Learned estimates of DFT results for materials that may not exist:

[ML-HSE06+SOC] SiGe (Ge content 53.125%)/HgMgS (Hg content 37.5%) heterojunction, strained to Si0.03Ge0.97 (001) (remark: this method failed a lab check): electron barrier from the first layer into the second = -0.22 eV
[ML-r²SCAN] ω-Hf, dilute solid solution of osmium: heat of solution from its element = 0.46 eV